Calculated results with some random noise added

formula  symmetry  case  theory  remark  result
monoclinic ZrO2  P21/c  La_Zr-Ti_Zr pair  approximate HSE06  the host may rearrange around La_Zr–Ti_Zr(+2); the host may rearrange around La_Zr(+1)  complex binding energy, La_Zr(+1) + Ti_Zr(+1) → La_Zr–Ti_Zr(+2) 0.13 eV
crystalline InGaZnO4, with Ga and Zn ordered in rows  -  extra, interstitial O atom  approximate HSE06  -  E_C − ε(+1/0) 2.19 eV
cubic In2O3  -  Si_In-F_i complex  approximate HSE06  Si_In–F_i(0) is lower with its parts further apart; Si_In–F_i can rearrange into a lower defect; F_i can rearrange into a lower defect  complex binding energy with E_F at the conduction band's bottom 0.83 eV
GeO2  P3121  diffusing Ti interstitials carrying total charge +4, α-quartz  approximate r2SCAN  -  kinetic barrier to long-range diffusion (along [0 0 1]) 0.96 eV
cubic CaF2  -  H at an interstitial site directly beside an extra H atom between lattice sites  approximate HSE06  -  binding energy (positive if they attract) (between neutral defects) 4.3 eV
α-Al2O3  -  Ca_Al-Zr_Al complex  approximate HSE06  -  binding energy (positive if they attract) (Ca_Al(+1) + Zr_Al(+1) → Ca_Al–Zr_Al(+2)) -0.28 eV
Y3Al5O12  Ia-3d  Ni on interstitial sites in the 0 charge state, garnet  approximate r2SCAN  -  rate-limiting migration barrier (in all three dimensions) 0.92 eV
silicon  -  C on Si's site next to interstitial O  approximate HSE06  -  binding energy evaluated at mid-gap 0.24 eV
Si2N2O  Cmc21  missing O atom beside B replacing a Si atom  approximate HSE06  -  (+1/0) level measured from the valence band maximum 3.08 eV
bixbyite Y2O3  -  first-neighbour pair formed by interstitial O and Hf substituting for Y  approximate HSE06  -  thermodynamic charge transition level (+2/+1) from the valence band 0.62 eV
Hf0.5Zr0.5O2 in hafnia's polar orthorhombic form, with Hf and Zr in alternate (001) planes  -  Al on Zr's site next to Si on Hf's site  approximate HSE06  some electrons of Al_Zr–Si_Hf(-2) may be the host's own; some electrons of Al_Zr–Si_Hf(-3) may be the host's own  distance of the -2/-3 level below the conduction band -0.17 eV
zircon, ZrSiO4  -  complex of P on the Si site and a Zr vacancy  approximate HSE06  P_Si–v_Zr can rearrange into a lower defect  energy lowering upon pairing, P_Si(+1) + v_Zr(-2) → P_Si–v_Zr(-1) 1.46 eV
zinc-blende GaAs  -  C_As-V_Ga complex  approximate HSE06  C_As–v_Ga(0) can rearrange into a lower defect; the host may rearrange around C_As–v_Ga(0); C_As–v_Ga can rearrange into a lower defect  transition level above valence band (0/-1) -0.03 eV
BAs  -  interstitial Cr atom in charge state +1, zinc-blende, unpaired electrons: 5  approximate r2SCAN  -  rate-limiting migration barrier (in all three dimensions) 1.64 eV
beta-Ga2O3  C2/m  Hf_Ga-Hf_Ga pair  approximate HSE06  -  binding energy when E_F lies at the host's own trapped hole's level -0.42 eV
wurtzite GaN  P63mc  substitutional arsenic on the nitrogen sublattice next to a lithium interstitial  approximate HSE06  -  binding energy for E_F pinned at mid-gap 0.35 eV